Estimates for ideal, clean interfaces

With estimated r2SCAN+rVV10, we obtain for P63/mmc ZrNi3(10-11) on I4/mmm Pt2Si(100) a W<sub>sep</sub> of 3.9 J/m^2.
Calculations on SrTl (110) [Pm-3m] grown on Fe (110) [Im-3m] with estimated r2SCAN+rVV10 yield a W<sub>sep</sub> of 2.4 J/m^2.
Calculations on Ti<sub>2</sub>GaN (0001) [P6<sub>3</sub>/mmc] grown on Ir (100) [Fm-3m] with estimated r2SCAN+rVV10 yield a W<sub>sep</sub> of 7 J/m^2.
With estimated r2SCAN+rVV10, we obtain for NiSi<sub>2</sub> (111) [Fm-3m] grown on LuS (100) [Fm-3m] a W<sub>sep</sub> of 1.9 J/m^2.
With estimated r2SCAN+rVV10, we obtain for I41/amd WB(001) on P-6m2 ZrTe(11-20) a W<sub>sep</sub> of 2.5 J/m^2.
With estimated r2SCAN+rVV10, we obtain for PdCoO<sub>2</sub> (01-12) [R-3m] grown on TaO<sub>2</sub> (100) [P4<sub>2</sub>/mnm] a W<sub>sep</sub> of 1.3 J/m^2.
With estimated r2SCAN+rVV10, we obtain for FeAs<sub>2</sub> (101) [Pnnm] grown on NaMgAs (001) [P4/nmm] a W<sub>sep</sub> of 0.7 J/m^2.
With estimated r2SCAN+rVV10, we obtain for P21/c Sr2B2O5(101) on R-3 MgPdF6(01-12) a W<sub>sep</sub> of 0.9 J/m^2.
With estimated r2SCAN+rVV10, we obtain for CoB (001) [Pnma] grown on Dy (10-10) [P6<sub>3</sub>/mmc] a W<sub>sep</sub> of 3.8 J/m^2.
Calculations on NiAs (10-11) [P6<sub>3</sub>/mmc] grown on ScGe (010) [Cmcm] with estimated r2SCAN+rVV10 yield a W<sub>sep</sub> of 2.4 J/m^2.
Calculations on Cu<sub>3</sub>Au (111) on a rhombohedral MoB2-type MoB<sub>2</sub> (10−14) substrate with estimated r2SCAN+rVV10 (remark: this method has passed no lab check, and failed one on pairs that react) yield a W<sub>sep</sub> of 2.9 J/m^2.
Calculations on F-43m SiC(110) on R-3m KErTe2(10-14) with estimated r2SCAN+rVV10 yield a W<sub>sep</sub> of 1.2 J/m^2.